Compound; Symmetry; Functional; Interband ε2 (5 eV)
SrIr2Ca2; P4/nmm; ML-DFT (r2SCAN); 5.02
V4Mo5Pd; P4/mmm; ML-DFT (r2SCAN); 14.1
SrTa2; Imma; ML-DFT (r2SCAN); 6.31
Ca4Mn2Cu4PdAu2; C2/m; ML-DFT (r2SCAN); 4.51
AlCo3Sn5HgAs8; I-42m; ML-r²SCAN+rVV10; 10.1
PrCuIn; P-62m; ML-DFT (r2SCAN); 6.92
NiIrAg2; P4/mmm; ML-DFT (r2SCAN); 5.03
Sr2YPd4Ge3; P-1; ML-DFT (r2SCAN); 6.02